Estimates for ideal, clean interfaces

Calculations on Pa-3 PtP2(110) on Fm-3m KBr(110) with ML-estimated r2SCAN+rVV10 yield a work of separation W_sep of 0.45 J/m².
Calculations on Pbcn W2C(010) on P63/mmc Ti2AlN(0001) with ML-estimated r2SCAN+rVV10 yield a work of separation W_sep of 5.37 J/m².
With ML-estimated r2SCAN+rVV10, we obtain for the hexagonal AlB₂(10-12)/cubic Mg₃NF₃(100) interface (remark: this method failed a lab check: work of separation) a work of separation W_sep of 1.56 J/m².
With ML-estimated r2SCAN+rVV10, we obtain for the cubic Ca(111)/face-centered cubic Ni(100) interface a work of separation W_sep of 2.79 J/m².
With ML-estimated r2SCAN+rVV10, we obtain for the monoclinic Nb₆C₅(110)/orthorhombic Pd₇Se₄(010) interface a work of separation W_sep of 3.36 J/m².
With ML-estimated r2SCAN+rVV10, we obtain for the cubic CdF₂(111)/hexagonal Li₃P(0001) interface a work of separation W_sep of 0.82 J/m².
With ML-estimated r2SCAN+rVV10, we obtain for the hexagonal Al₅C₃N(0001)/chalcopyrite AgAlTe₂(103) interface a work of separation W_sep of 0.47 J/m².
With ML-estimated r2SCAN+rVV10, we obtain for the tetragonal ZrSiS(001)/tetragonal ThOS(001) interface (remark: this method failed a lab check: work of separation) a work of separation W_sep of 0.32 J/m².
With ML-estimated r2SCAN+rVV10, we obtain for the hexagonal CaAgAs(0001)/hexagonal CdSe(10-10) interface a work of separation W_sep of 0.93 J/m².
Calculations on the tetragonal CrO₂(100)/bcc Na(110) interface with ML-estimated r2SCAN+rVV10 yield a work of separation W_sep of 2.25 J/m².
With ML-estimated r2SCAN+rVV10, we obtain for the bcc V(111)/tetragonal TiAl(001) interface a work of separation W_sep of 4.24 J/m².
With ML-estimated r2SCAN+rVV10, we obtain for the tetragonal ZnF₂(101)/tetragonal Sr₄P₂O(101) interface a work of separation W_sep of 1.63 J/m².